Surrogate-model predictions for possibly hypothetical materials (not calculations).

[ML-r2SCAN with HSE06 band edges] monoclinic potassium barium uranium sulfide K₂Ba₂US₆ (C2/m, #12), H in an interstitial position (Hᵢ), in the growth limit that most favours this defect (remark: further charges may be stable): formation energy with Fermi level in mid gap = 0.7 eV
[ML-DFT (r2SCAN)] Ba3P2 (I-42d): electronic permittivity by r2SCAN = 9
[ML-r2SCAN+rVV10] melt-quenched amorphous Ge₃₃Te₃₇Se₃₀ (at.%) (remark: a learned potential made the glass): formation energy = -0.1 eV/atom
[ML-DFT (r2SCAN)] tetragonal Ba-Pd-Pt compound Ba₂Pd₂Pt (P4/mmm, #123): phonon-limited resistivity at 300 K = 29 μΩ cm
[ML-DFT (r2SCAN)] PdBi2 on ZnTe(001): interface energy = 0.6 J/m²
[ML-r2SCAN with HSE06 band edges] tetragonal silver aluminum disulfide (I-42d, #122), S vacancy defect (Vac_S), in the growth limit that most favours this defect (remark: further charges may be stable): formation energy with Fermi level in mid gap = 2.1 eV
[an ML model of a dielectric-dependent hybrid + SOC] β-AlIn₀.₅Ga₀.₅O₃–β-Al₀.₇₅Ga₁.₂₅O₃ heterointerface on β-Al₁.₅In₀.₅O₃(001) (remark: this method failed a lab check): electron barrier from the first layer into the second = 0.5 eV
[ML-r2SCAN+rVV10 with HSE06 band edges] TiN(001) on MgWO4(010) (wolframite structure): electron barrier = 0.3 eV
[ML-DFT (r2SCAN)] amorphous Al52Ni27B21 (remark: a learned potential made the glass): formation energy = -0.2 eV/atom
[ML-r2SCAN+rVV10 with HSE06 band edges] IrO₂(100) on AgAlSe₂(101) (remark: this method failed a lab check): electron barrier = 1.5 eV
[ML-DFT (r2SCAN)] monoclinic silver magnesium fluoride Ag₃MgF₇ (C2/m, #12): static permittivity = 10
[ML-DFT (r2SCAN)] Ti alloyed with Cl (T = 400 K): free energy of segregation to grain boundaries = -0.4 eV
[ML-r2SCAN with hybrid band edges] B₀.₈Ca₀.₂O₁.₄/monolayer WSe₂ insulator-semiconductor interface (remark: a learned potential made the glass; this method failed a lab check): electron barrier = 2.6 eV
[ML-r2SCAN with HSE06's shift] melt-quenched amorphous (Ga₂O₃)₀.₂₇₆(Al₂O₃)₀.₂₁₃(ZrO₂)₀.₄₂₅(La₂O₃)₀.₀₈₇ (remark: a learned potential made the glass; this method failed a lab check): estimated Tauc gap = 5.2 eV
[ML-DFT (r2SCAN)] film of CaCu on Al₂O₃ (remark: a learned potential made the glass; this method failed a lab check): effective work function = 3.3 eV
[ML-hybrid DFT (HSE06)] monoclinic TiSeS (P2₁/m, #11): estimated band gap = 0.2 eV